These notes report only estimates from a machine-learned model of what the named methods would give, not calculations or measurements. Some random noise has been added.

ML-estimated HSE06 pairing energy (energy cost of separating the pair) for neutral defects for a vacancy of O next to Bi on Hf's site in HfO2 (Pca21): 2.0 eV.
We report the ML-estimated HSE06 association energy (positive if bound) for neutral defects for the vacancy–Cl complex (V(Si)–Cl(i)) in Si2N2O (disilicon dinitride oxide) (Cmc21, #36) as 5.2 eV.
The predicted association energy (positive if bound) for neutral defects for a vacancy of S next to interstitial Ti in 2H-MoS2 (P63/mmc), using ML-estimated HSE06, is 2.1 eV.
Checked the ML-estimated HSE06 pairing energy for neutral defects (> 0 is attractive) for the Ni_Ca–Te_F complex in cubic CaF2 and got about 7.1 eV.
According to ML-estimated HSE06, the association energy (neutral pair from neutral constituents, isolated defects minus complex) for the Bi_Si-As_Si associate in β-silicon nitride equals 1.4 eV.
We consider an As substitutional on O paired with an interstitial Cr atom in monoclinic ZrO2 (P21/c, no. 14), for which the ML-estimated HSE06 binding energy for neutral pair from neutral constituents (energy cost of separating the pair) is 3.3 eV.
System: fluorine replacing oxygen neighboring phosphorus replacing aluminum (F<sub>O</sub>–P<sub>Al</sub>) in θ-aluminum(III) oxide (C2/m); functional: ML-estimated HSE06; binding energy of the complex (neutral defects, energy released on pairing): 0.1 eV.
Density functional theory with ML-estimated HSE06 puts the binding energy (positive if they attract) (between neutral defects) for a defect pair of C on the B site and a S interstitial (C_B–Sᵢ) in h-boron nitride (P6₃/mmc) at 3.71 eV.
Entry for iron at the zirconium position paired with cobalt at the zirconium position (Fe_Zr–Co_Zr) in HZO (Pc, ordered alloy phase): ML-estimated HSE06 binding energy for neutral defects (positive means attraction) = about 0.84 eV.
The binding energy (positive if they attract) (between neutral defects) for a nearest-neighbor Nᵢ–Zrᵢ pair in gallium monophosphide, according to ML-estimated HSE06, is 2.79 eV.
The ML-estimated HSE06 result for the association energy (neutral defects, > 0 is attractive) of a vanadium interstitial paired with a substitutional C impurity at the N site in wurtzite gallium mononitride (#186) is about 4.1 eV.
Q: What is the ML-estimated HSE06 binding energy (isolated defects minus complex) for neutral defects for the complex formed by Si replacing Ga and N replacing Sb in gallium antimonide? A: 0.7 eV.
Here the binding energy (positive if they attract) (between neutral defects) for hydrogen substituting for nitrogen paired with hafnium substituting for gallium (H_N–Hf_Ga) in wurtzite GaN is given by ML-estimated HSE06 as 1.34 eV.
Question: For the complex formed by the W self-interstitial and F replacing Se in 2H-tungsten diselenide (P63/mmc, hexagonal), what is the binding energy (positive if they attract) (between neutral defects) in ML-estimated HSE06? Answer: about 2.6 eV.
For interstitial chlorine neighboring interstitial sulfur (Cl_i–S_i) in monoclinic ZrO2, we find the ML-estimated HSE06 binding energy (positive if they attract) (between neutral defects) to be 1.51 eV.
